Calculated results with some random noise added

At the approximate HSE level, a substitutional Mg impurity at the Al site paired with interstitial H in wurtzite AlN shows a complex binding energy for EF at the VBM (positive = bound) of 0.58 eV.

According to approximate HSE, a substitutional C impurity at the O site paired with a substitutional Sr impurity at the Hf site in baddeleyite-type HfO2 has a complex binding energy for C_O^{4+} + Sr_Hf^{2-} → (C_O-Sr_Hf)^{2+} (positive = bound) of 2.56 eV.

According to approximate r²SCAN, vanadium hopping between interstitial positions in monoclinic ZrO2 (space group P21/c) (charge state +2, unpaired electrons: 3) has a barrier to migration in the [1 0 1] direction of 2.31 eV.

At the approximate HSE level, Ti on Si's site next to interstitial N in 4H-SiC (space group P63mc) (remark: Ti_Si–N_i can rearrange into a lower defect; N_i can rearrange into a lower defect) shows a complex binding energy for EF at the CBM (positive = bound) of 1.47 eV.

According to approximate HSE, a vacancy of N next to a vacancy of Si in beta-Si3N4 (space group P63/m) has an ε(2+/+) − Ev of 0.55 eV.

According to approximate HSE, Sn on In's site next to a vacancy of In in bixbyite In2O3 (space group Ia-3) (remark: the host may rearrange around Sn_In–v_In(+2); the host may rearrange around Sn_In–v_In(+1)) has an ε(2+/+) − Ev of 0.59 eV.

According to approximate HSE, C on Al's site next to Mg on Al's site in α-Al2O3 (space group R-3c) has a complex binding energy for C_Al^{+} + Mg_Al^{-} → (C_Al-Mg_Al)^{0} (positive = bound) of 0.71 eV.

At the approximate HSE level, Zn hopping between interstitial positions in bulk 2H-WSe2 (space group P63/mmc) (charge state 0) shows a (0 0 1) in-plane migration barrier of 1.05 eV.

At the approximate r²SCAN level, As hopping between interstitial positions in rhombohedral LiTaO3 (space group R3c) (charge state +3) shows an E_mig for 3D diffusion of 2.89 eV.

At the approximate HSE level, a substitutional Al impurity at the La site paired with a substitutional Ge impurity at the La site in hexagonal La2O3 (space group P-3m1) shows an Ec − ε(-/3-) of 0.75 eV.

According to approximate HSE, B on Si's site next to a vacancy of O in HfSiO4 (space group I41/amd) has a complex binding energy for neutral defects (positive = bound) of 3.41 eV.

According to approximate HSE, Au at a substitutional site paired with interstitial F in Si-I has an ε(+/0) − Ev of 0.13 eV.

According to approximate HSE, a substitutional P impurity at the N site paired with a substitutional Sc impurity at the Ga site in α-GaN has a complex binding energy for neutral defects (positive = bound) of 0.26 eV.

At the approximate HSE level, F on O's site next to Hf on Y's site in cubic Y2O3 (space group Ia-3) shows a complex binding energy for neutral defects (positive = bound) of 0.56 eV.

According to approximate HSE, a substitutional Al impurity at the Si site paired with the O vacancy in α-quartz SiO2 has a complex binding energy for Al_Si^{-} + V_O^{2+} → (Al_Si-V_O)^{+} (positive = bound) of 2.51 eV.

According to approximate HSE, a substitutional F impurity at the S site paired with the S vacancy in 2H-MoS2 (space group P63/mmc) has an acceptor ionization energy (0/-) of 0.94 eV.

According to approximate HSE, Li on Zn's site next to interstitial H in InGaZnO4 (space group P2/m) (an ordered alloy) has a complex binding energy for neutral defects (positive = bound) of 3.52 eV.

According to approximate HSE, Si on As's site next to a vacancy of As in cubic BAs (space group F-43m) (remark: Si_As–v_As(0) can rearrange into a lower defect; v_As(0) can rearrange into a lower defect) has a complex binding energy for neutral defects (positive = bound) of 1.36 eV.

At the approximate r²SCAN level, In hopping between interstitial positions in orthorhombic Si2N2O (space group Cmc21) (charge state +1) shows a barrier to migration in the [0 0 1] direction of 1.07 eV.

According to approximate HSE, Zr migration by the interstitial mechanism in C (space group Fd-3m) (diamond-cubic, charge 0) (remark: r2SCAN's barrier changed by +0.37 eV from the smaller supercell to the larger, so it may not be converged in the cell's size) has an E_mig for 3D diffusion of 3.42 eV.

According to approximate HSE, a substitutional Al impurity at the Ga site paired with a substitutional S impurity at the O site in β-Ga2O3 (space group C2/m) has a complex binding energy for EF at the CBM (positive = bound) of -0.22 eV.